Machine-learning estimates for materials that may not exist (not simulated directly):

We ran ML-r2SCAN+rVV10 with HSE06 band edges on 1L PtSe$_2$ contacted by PdTe$_2$ (remark: this method failed a lab check) and found that its electron barrier is 0.7 eV. We ran ML-DFT (r2SCAN) on Ba$_6$Mg$_7$H$_{26}$ (Immm) (300 K) and found that its isotopically pure lattice thermal conductivity is 4 W/(m K). We ran ML-DFT (r2SCAN) on Mn$_2$GeS$_4$ (Pnma) (remark: without LO-TO splitting) and found that its highest zone-center phonon frequency is 407 cm⁻¹. When the (01-12) surface of NbTi2N3 (P-3m1) is calculated with ML-DFT (r2SCAN), the surface energy is 1.4 J/m². We ran ML-DFT (r2SCAN) on Zr$_6$InSn (P$\bar{6}$m2) and found that its mean linear thermal expansion at 300 K is 8 ppm/K. We ran ML-DFT (r2SCAN) on the (11$\bar{2}$0) Ni$_4$SnO$_6$ surface (R$\bar{3}$c) and found that its ionization potential is 5.4 eV. When the (110) surface of Li3Ca2PN4 (P2) is calculated with ML-DFT (r2SCAN), the ionization potential is 2.4 eV. When Ga(010)/Sn-terminated CaSnO$_3$(010) (orthorhombic perovskite structure) is calculated with ML-r2SCAN+rVV10 (remark: this method failed a lab check), the work of separation is 1.6 J/m². When amorphous GeSrO$_x$ (Ge:Sr = 88:12) is calculated with ML-DFT (r2SCAN) (remark: a learned potential made the glass), the predicted gap with tail states is 3.5 eV. We ran ML-r2SCAN+rVV10 on the (210) Y$_4$AuAs$_3$ surface (Pm$\bar{3}$m) and found that its surface energy is 1.2 J/m². When the a-Al$_2$O$_3$–IrRu interface is calculated with ML-DFT (r2SCAN) (remark: a learned potential made the glass), the unrelaxed work of separation is 1.6 J/m². We ran ML-DFT (r2SCAN) on the a-Al$_2$O$_3$–AlZn interface (remark: a learned potential made the glass) and found that its unrelaxed work of separation is 1.4 J/m². We ran ML-r2SCAN+rVV10 with HSE06 band edges on cubic SrS(100)/rhombohedral Ba$_2$BiSbO$_6$(01$\bar{1}$2) and found that its valence offset (film less substrate) is -0.1 eV. When cubic CdF$_2$(111)/orthorhombic Ag$_2$SO$_4$(001) is calculated with ML-r2SCAN+rVV10 with HSE06 band edges, the valence offset (film less substrate) is -2.7 eV. When rhombohedral Sb(0001) grown on orthorhombic SrBi$_2$Ta$_2$O$_9$(100) is calculated with ML-r2SCAN+rVV10 (remark: this method failed a lab check), the work of separation is 0.4 J/m². When $\mathrm{V_{Al}}$ in Al$_4$As$_2$Se$_3$ (Cc) (Δμ at the growth limit of lowest defect ΔH$_f$) is calculated with ML-r2SCAN+rVV10 with HSE06 band edges (remark: further charges may be stable), the formation energy with Fermi level in mid gap is 2.4 eV.